Estimates, from a fitted model

Columns: ML-estimated formation enthalpy [eV atom⁻¹]; ML-estimated Young modulus [GPa]; ML-estimated average atomic volume [Å³ per atom]; ML-estimated bulk modulus [GPa]
Co3O = -0.46 170 10.46 170
CaZn(CO3)2 [R-3] = -2.1 110 10.61 100
Pr2Yb [Cmcm, #63] = -0.06 33 37.4 23
Fe5NiO6 = -1.5 150 9.98 160
SrBa2O3 = -2.9 110 19.73 79
CrLi4O5 = -2.1 63 11.04 45
Ni5Al = -0.30 210 11.27 180
MoNi2P = -0.51 260 11.87 240
HgKCl3 = -1.4 22 28.2 21
Si4Rh = -0.31 210 15.06 150
SiMo = -0.42 330 14.00 220
AgLaF4 = -3.3 67 15.35 75
TmOH = -2.5 170 11.80 120
Ce2S2.5Se0.5 [Pnma, #62] = -2.4 90 25.2 70
Y2TeO2 = -3.3 110 19.02 90
P5Pb3 = -0.07 50 23.5 42
Bi5Gd3O12 = -2.2 100 16.21 75
phosphorus oxyfluoride = -2.7 19 14.65 11
Fe16S7 = -0.29 130 12.90 120
Gd2BAs3 = -1.0 100 21.4 80
FeInNd3S7 = -1.7 71 22.3 62
Rb2SCl6 = -1.2 21 27.2 16
GaSiMo = -0.35 290 14.45 170
Pd7C3 = 0.10 120 12.38 180
IrO6Sr2Zr = -2.7 140 12.97 170
Ga2TiO5 [Cmcm, #63] = -2.6 220 11.04 170
N0.935Sc0.5Zr0.5 = -2.1 410 11.73 220
GaH3O3 = -1.5 100 8.03 61
Cd2Tl5Br5Cl4 = -1.1 22 30.4 19
Sm5Hg3 = -0.46 61 28.2 54
Rh2Fe = -0.08 270 13.50 210
As2Pt2S2O11 = -1.2 43 14.33 30